# Surrogate-model predictions for materials that may not exist (not calculations)

| Compound | Space group | System | Method | Result |
|---|---|---|---|---|
| PrS3B(111) surface | P4mm, tetragonal | - | ML-RPBE | DFT (RPBE) adsorption energy for O* 0.92 eV |
| La12Zn4Fe9Pt3 | Cmcm | (001) surface | an ML model of the study of adsorption in HSE06 (starting from r²SCAN's structures) | CO adsorption energy (HSE06) -2.12 eV |
| In2Te2Se | Imm2 | (010) surface | ML-RPBE | DFT (RPBE) adsorption energy for H* 0.58 eV |
| Sr2Rh7P6(001) surface | P-421m, tetragonal | - | ML-RPBE | DFT (RPBE) adsorption energy for H* -0.21 eV |
| Th2Co(20-1) surface | C2/m, monoclinic | - | an ML model of the study of adsorption in HSE06+D4 (starting from r²SCAN's structures) | ΔE_ads(CO) at the HSE06-D4 level -2.62 eV |
| ScTiPt2(51-1) surface | C2, monoclinic | - | an ML model of the study of adsorption in HSE06 (starting from r²SCAN's structures) | Ead of H using HSE06 -0.84 eV |
| Sc6IrAg5 | Cmmm | (010) surface | ML-BEEF-vdW, on RPBE's structures | CO adsorption energy (BEEF-vdW) -1.84 eV |
| YVB2(001) surface | Amm2, orthorhombic | - | an ML model of the study of adsorption in HSE06 (starting from r²SCAN's structures) | Ead of H using HSE06 -1.02 eV |